These calculated values have been blurred a little, so none is exact.

What does approximate HSE give for the change in band lineup (Al0.25Ga0.75N minus GaN) of Fe in place of Al or Ga at the interface of Al0.25Ga0.75N on GaN(0001) (2.85×10¹⁴ per cm²)? about 0.0 eV.
In the case of Sn in place of Si at the interface of GaP on Si(001) (1.69×10¹⁴ per cm²), the change in ΔE_v and ΔE_c (GaP − Si) from approximate r²SCAN is about 0.04 eV.
Density functional theory with approximate HSE puts the change in ΔE_v and ΔE_c (Si0.75Ge0.25 − Si) for carbon occupying Ge or Si lattice sites at the interface of Si0.75Ge0.25 on (110)-oriented silicon (1.19×10¹⁴ per cm²) (remark: the alloy is an ordered stand-in) at 0.00 eV.
For a system consisting of Pb in place of Ge or Si at the interface of Ge on Si(111) (1.95×10¹⁴ per cm²), the approximate HSE band offset shift (Ge − Si) is -0.03 eV.
Entry for the chlorine interstitial at the interface between In0.5Al0.5As and the In0.5Ga0.5As(001) substrate (1.44×10¹⁴ per cm²): approximate HSE change in band lineup (In0.5Al0.5As minus In0.5Ga0.5As) = about -0.02 eV.
